Machine-learning estimates, not calculations

Task: estimate the ML-estimated HSE06 result for the first-neighbour pair formed by the Al vacancy and Li at a site normally held by Al in α-Al2O3.
Answer: binding energy when E_F lies at the conduction band's bottom -1.96 eV

Q: What does ML-HSE06 give for the Sr_Ge substitutional defect as a nearest neighbour of a single Hf atom replacing Ge in alpha-quartz GeO2 (P3121)?
A: The reaction energy gain for Hf_Ge(0) + Sr_Ge(-1) → Hf_Ge–Sr_Ge(-1) is 0.56 eV.

Q: What does estimated HSE06 give for a B_Zn substitution paired with Sn in place of one Zn atom in wurtzite ZnO?
A: The binding energy (attraction positive) for B_Zn(+1) + Sn_Zn(+1) + e⁻ → B_Zn–Sn_Zn(+1) is 0.43 eV.

Q: What does estimated HSE06 give for the Cu_Hf-Mn_Hf complex in Hf0.5Zr0.5O2 in hafnia's polar orthorhombic form, with Hf and Zr in alternate (001) planes?
A: The stabilization energy of the pair in Cu_Hf(0) + Mn_Hf(+1) → Cu_Hf–Mn_Hf(+1) is 0.56 eV.

Q: What does ML-HSE06 give for Y on the Zr sublattice as a nearest neighbour of Re on the Zr sublattice in zircon-type ZrSiO4?
A: The Fermi-level-dependent binding energy at mid-gap is 0.34 eV.

Q: What does ML-HSE06 give for a nearest-neighbor pair of a carbon interstitial and substitutional tin on the germanium sublattice in germanium?
A: The binding energy when E_F lies at the conduction band's bottom is 0.16 eV.

Task: estimate the surrogate HSE06 result for In on Zr's site next to Li on Zr's site in m-ZrO2.
Answer: association energy for In_Zr(-1) + Li_Zr(-1) → In_Zr–Li_Zr(-2) 0.29 eV

Q: What does ML-estimated HSE06 give for the B_Al-O_N pair in wurtzite AlN (P63mc)?
A: The binding energy (positive if they attract) (B_Al(0) + O_N(-1) → B_Al–O_N(-1)) is 0.9 eV.